Values estimated by a neural network (not simulated directly)

Calculations on YWN3 [P21/m] with ML-r²SCAN yield a high-frequency dielectric constant ε$_{∞}$ of 6.8.